formula; functional; remark; density ρ [g/cc]
amorphous Si52Al39Zr9 oxynitride with 42% N; ML-r²SCAN+rVV10; a learned potential made the glass; 3.19